Compound & Theory & Remark & Formation energy per atom [eV per atom] \\
\hline
amorphous Al46Si29Hf25 oxide & ML-r²SCAN+rVV10 & a learned potential made the glass & -3.25 \\
amorphous lanthanum titanium magnesium yttrium oxide (La$_{0.62}$Ti$_{0.16}$Mg$_{0.16}$Y$_{0.06}$O$_{1.5}$) & ML-r²SCAN+rVV10 & a learned potential made the glass & -3.56 \\
amorphous Ti22S57Si21 & ML-r²SCAN+rVV10 & a learned potential made the glass & -0.94 \\
amorphous indium aluminum yttrium germanium oxide (In$_{0.53}$Al$_{0.22}$Y$_{0.15}$Ge$_{0.1}$O$_{1.55}$) & ML-r²SCAN+rVV10 & a learned potential made the glass & -2.39 \\